Estimated by a model fitted to DFT

surrogate r²SCAN+rVV10 predicts that I4/mcm Ta2Ni(101) on Fm-3m Ir(100) has a work of separation of 6.25 J/m².
surrogate r²SCAN+rVV10 predicts that AgMg(110) on ZnF2(110) (rutile structure) (remark: this method failed a lab check: a work of adhesion's change between two substrates) has a work of separation of 1.05 J/m².
surrogate r²SCAN+rVV10 gives In(101) with a Sb2Te(0001) overlayer a work of separation of 0.52 J/m².
surrogate r²SCAN+rVV10 gives PdTe2(0001) with a RuB2(110) overlayer a work of separation of 1.45 J/m².
surrogate r²SCAN+rVV10 gives Ta2O5(100) with a Li2CN2(101) overlayer a work of separation of 0.96 J/m².
surrogate r²SCAN+rVV10 gives Hf3Ge2(111) with a Ni(111) overlayer a work of separation of 3.82 J/m².
surrogate r²SCAN+rVV10 gives Fm-3m PbSe(100) on Pa-3 ZnSe2(100) a work of separation of 0.57 J/m².
surrogate r²SCAN+rVV10 gives I4/mcm Zr2Si(211) on P63/mcm Hf5Si3(10-11) a work of separation of 3.19 J/m².
surrogate r²SCAN+rVV10 predicts that MgRh2O4(110) with a SrAs(10-10) overlayer has a work of separation of 3.47 J/m².
surrogate r²SCAN+rVV10 gives YNi2(100) with a Nb3Si(100) overlayer a work of separation of 3.85 J/m².
surrogate r²SCAN+rVV10 gives NiB(010) with a Ni3P(100) overlayer a work of separation of 3.2 J/m².
surrogate r²SCAN+rVV10 gives P63/mmc Ti2GaN(0001) on P-1 CaGe2O5(10-1) (remark: this method failed a lab check: work of separation) a work of separation of 4.21 J/m².
surrogate r²SCAN+rVV10 gives Sb2Te2Se(0001) with a Nb5Te4(100) overlayer (remark: this method failed a lab check: work of separation) a work of separation of 0.19 J/m².
surrogate r²SCAN+rVV10 gives Fm-3m Ag(111) on Fm-3m NiO(100) (remark: this method failed a lab check: work of separation) a work of separation of 1.02 J/m².
surrogate r²SCAN+rVV10 predicts that FeRh(100) with a ZrN(100) overlayer has a work of separation of 3.09 J/m².
surrogate r²SCAN+rVV10 predicts that V3Sb(110) with a ThRh3(110) overlayer has a work of separation of 6.21 J/m².
surrogate r²SCAN+rVV10 predicts that Cmcm TaB(001) on Im-3m Fe(110) has a work of separation of 4.27 J/m².
surrogate r²SCAN+rVV10 predicts that bcc W(110) with a TiSe(10-10) overlayer has a work of separation of 2.94 J/m².
surrogate r²SCAN+rVV10 gives CdBr2(0001) with a Cu(100) overlayer (remark: this method failed a lab check: work of separation) a work of separation of 0.37 J/m².
surrogate r²SCAN+rVV10 predicts that TaRu(110) with a Hf3AlN(010) overlayer has a work of separation of 4.92 J/m².
surrogate r²SCAN+rVV10 predicts that LaNi2(111) with a Mo2GaC(0001) overlayer has a work of separation of 3.11 J/m².
surrogate r²SCAN+rVV10 gives WC(11-20) with a HoTl(110) overlayer a work of separation of 3.57 J/m².
surrogate r²SCAN+rVV10 predicts that Ca4As2O(101) with a KErTe2(0001) overlayer has a work of separation of 0.85 J/m².
surrogate r²SCAN+rVV10 predicts that SrHBr(001) with a Rh(111) overlayer (remark: this method failed a lab check: work of separation) has a work of separation of 0.52 J/m².